Surrogate-model predictions

When the complex formed by interstitial vanadium and interstitial chromium in elemental silicon-I is calculated with ML-HSE06, the E$_{bind}$ (> 0 is attractive) for Cr$_{\mathrm{i}}^{×}$ + vanadium$_{\mathrm{i}}^{×}$ -> (Cr$_{\mathrm{i}}$-vanadium$_{\mathrm{i}}$)$^{×}$ is 1.11 eV.

When a manganese–vacancy defect pair (Mn$_{\mathrm{i}}$–Vac$_{\mathrm{N}}$) in beta-trisilicon tetranitride (P6$_3$/m) is calculated with ML-HSE06, the E$_{bind}$ (> 0 is attractive) for Fermi energy at mid-gap is 3.48 eV.

When a vacancy of O next to interstitial K in α-quartz SiO2 (P3221) is calculated with estimated HSE06, the E$_{bind}$ (> 0 is attractive) for Vac$_{\mathrm{O}}^{×}$ + K$_{\mathrm{i}}^{•}$ -> (Vac$_{\mathrm{O}}$-K$_{\mathrm{i}}$)$^{•}$ is 0.15 eV.

When a nickel–chlorine defect pair (Ni$_{\mathrm{i}}$–Cl$_{\mathrm{i}}$) in cubic diamond (carbon) is calculated with estimated HSE06, the E$_{bind}$ (> 0 is attractive) for Cl$_{\mathrm{i}}^{×}$ + Ni$_{\mathrm{i}}^{×}$ -> (Cl$_{\mathrm{i}}$-Ni$_{\mathrm{i}}$)$^{×}$ is 1.85 eV.